Estimates, from a fitted model

# ML-estimated thermal conductivity [W m⁻¹ K⁻¹]; ML-estimated melting temperature T_m [K]; ML-estimated energy of formation [eV/atom]; ML-estimated Young's modulus [gigapascals]
PtCo3F11: 2.4, 931, -1.95, 70
GaKTe2: 1.3, 1040, -0.82, 29.5
K4SiSe4: 0.8, 987, -1.29, 20.1
La2Te4S11: 0.9, 918, -0.71, 38.0
Tl12Se2S26W: 0.54, 675, -0.25, 23.5
BaFeS4: 1.7, 1195, -1.12, 44.6
Cu3NbS3.95Se0.05: 3.9, 1419, -0.71, 62
Mg2LiGe2: 23, 1129, -0.30, 85